Surrogate-model predictions

{"compound": "4H-SiC", "space_group": "P63mc", "system": "complex of Ta on the C site and a Cl atom at an interstitial site", "method": "surrogate HSE06", "remark": "shallow levels aren't counted", "0/-1 transition level relative to the CBM (downward) [eV]": 0.13}
{"compound": "zinc-blende InP", "system": "Mg_In substitutional defect and one Ni atom in an interstitial position side by side", "method": "surrogate HSE06", "pair binding energy at total charge +1 [eV]": 0.91}
{"compound": "rhombohedral LaAlO3", "system": "Fe_Al-O_La complex", "method": "ML-estimated HSE06", "remark": "shallow levels aren't counted", "transition level above valence band (+4/+3) [eV]": 0.44}
{"compound": "SnO", "space_group": "P4/nmm", "system": "+3 state of the Co interstitial, tetragonal", "method": "estimated r2SCAN", "migration barrier [eV]": 1.02}
{"compound": "β-Ga2O3", "system": "Re atom occupying a Ga lattice site adjacent to a vanadium interstitial", "method": "ML-estimated HSE06", "remark": "shallow levels aren't counted", "transition level above valence band (+3/+2) [eV]": 2.55}
{"compound": "HfO2", "space_group": "Pca21", "system": "In in interstitial configuration [+3], polar orthorhombic", "method": "ML-estimated r2SCAN", "migration barrier [eV]": 2.06}
{"compound": "α-Al2O3", "system": "Be on Al's site next to Cl on O's site", "method": "estimated HSE06", "binding energy when E_F lies at the conduction band's bottom [eV]": 0.9}
{"compound": "wurtzite ZnO", "space_group": "P63mc", "system": "Sn on Zn's site next to interstitial Zn", "method": "surrogate HSE06", "binding energy of the pair in charge state +2 [eV]": 0.05}
{"compound": "2H-WS2", "system": "Zr_W substitutional defect directly beside Te occupying one S site", "method": "ML-predicted HSE06", "binding energy (positive if they attract) (Te_S(0) + Zr_W(0) → Te_S–Zr_W(0)) [eV]": 0.24}
{"compound": "HfZrO4", "space_group": "Pc", "system": "La_Hf substitutional defect and a single P atom replacing O on neighbouring sites, an ordered alloy", "method": "estimated HSE06", "remark": "shallow levels aren't counted", "ε(+4/+2) − E_V [eV]": 2.22}
{"compound": "sphalerite ZnTe", "system": "Hf substituting for Zn paired with an O interstitial", "method": "ML-predicted HSE06", "remark": "shallow levels aren't counted", "transition level above valence band (+2/0) [eV]": 1.44}
{"compound": "rutile SnO2", "space_group": "P42/mnm", "system": "N substituting for O immediately neighbouring a single Ag atom replacing Sn", "method": "ML-predicted HSE06", "reaction energy gain for Ag_Sn(-3) + N_O(0) → Ag_Sn–N_O(-3) [eV]": 0.12}